Machine-learning estimates, not calculations

* LiPd(10-10) [P-6m2]/MnAl(001) [P4/mmm] interface: ML-predicted r2SCAN+rVV10 work of separation (WoS) 3.69 J m-2
* AlF3(10-14) [R-3c]/ScAlN2(110) [Pmc2_1] [wurtzite (10-10)] interface: ML-predicted r2SCAN+rVV10 work of separation (WoS) 2.38 J m-2